Estimates for ideal, clean interfaces

Compound & Theory & Remark & Work of separation [J/m^2] \\
\hline
P6$_3$/mmc K$_3$Bi(0001)/P2$_1$3 FeSi(100) stack & estimated r2SCAN+rVV10 & - & 0.9 \\
P63/mmc Ti2GaC(0001) on Cmc21 Cs2Se3(010) & estimated r2SCAN+rVV10 & this method failed a lab check: work of separation & 1.9 \\
Fm$\bar{3}$m Co(110)/Im$\bar{3}$m Li(111) stack & estimated r2SCAN+rVV10 & - & 2.5 \\
P6$_3$/mmc Ti$_3$AlC$_2$(0001)/F$\bar{4}$3m InP(111)A stack & estimated r2SCAN+rVV10 & this method failed a lab check: work of separation & 3.3 \\
P6$_3$/mmc Ta$_4$AlC$_3$(0001)/Pm$\bar{3}$m CsPbF$_3$(110) stack & estimated r2SCAN+rVV10 & this method failed a lab check: work of separation & 0.9 \\
CuZn(110) coating on VSi-terminated V$_3$Si(001) & estimated r2SCAN+rVV10 & this method has passed no lab check, and failed one on pairs that react & 3.6 \\
Fm-3m GdSb(100) on Pm-3m TmTl(111) & estimated r2SCAN+rVV10 & - & 1.6 \\
I4/mmm NbGa3(101) on Pnma ZrGe(001) & estimated r2SCAN+rVV10 & - & 2.4 \\
Fd-3m YIr2(100) on R-3m SrSn2As2(0001) & estimated r2SCAN+rVV10 & - & 1.9 \\
Fm$\bar{3}$m Rh(110)/P6$_3$/mmc C(0001) stack & estimated r2SCAN+rVV10 & - & 1.1 \\
Imma BaAg$_2$(011)/P6$_3$/mmc BN(0001) stack & estimated r2SCAN+rVV10 & this method failed a lab check: work of separation & 0.4 \\
P6$_3$mc MoN(10$\bar{1}$0)/I4/mmm Bi$_2$O$_2$Te(101) stack & estimated r2SCAN+rVV10 & this method failed a lab check: work of separation & 1.5 \\